Estimated by a model fitted to DFT

1. cubic Nb(110) deposited on cubic Ni(100): ML-r2SCAN+rVV10 work of interfacial separation 4.83 J/m^2
2. tetragonal NbAs(001) deposited on cubic YPd₃(110): ML-r2SCAN+rVV10 work of interfacial separation 3.92 J/m^2
3. F-43m HoAuSn(110) on P3221 SiO2(10-10): ML-r2SCAN+rVV10 work of interfacial separation 2.67 J/m^2
4. tetragonal PbClF(001) deposited on tetragonal BaO₂(001): ML-r2SCAN+rVV10 work of interfacial separation 0.33 J/m^2
5. rhombohedral Pt₂Te₃(0001) deposited on cubic Pd(111): ML-r2SCAN+rVV10 work of interfacial separation 2 J/m^2
6. rhombohedral Al₂O₃(011̄2) deposited on hexagonal PbI₂(0001) [4H polytype]: ML-r2SCAN+rVV10 work of interfacial separation 0.28 J/m^2
7. orthorhombic Pd₃B(001) deposited on tetragonal AgAuF₄(110): ML-r2SCAN+rVV10 (remark: this method failed a lab check: work of separation) work of interfacial separation 1.23 J/m^2
8. I4/mcm Ta2B(001) on P4/nmm ThOSe(001): ML-r2SCAN+rVV10 (remark: this method failed a lab check: work of separation) work of interfacial separation 2.34 J/m^2